Surrogate-model predictions

Calculations on hexagonal CrSb(0001) deposited on tetragonal Zr3GeO8(001) with surrogate r2SCAN+rVV10 (remark: this method failed a lab check: work of separation) yield a work of separation per unit area of 1.29 J/m2.

Calculations on cubic Pd13Te3(100) deposited on tetragonal Ba2ZrO4(001) with surrogate r2SCAN+rVV10 (remark: this method failed a lab check: work of separation) yield a work of separation per unit area of 1.11 J/m2.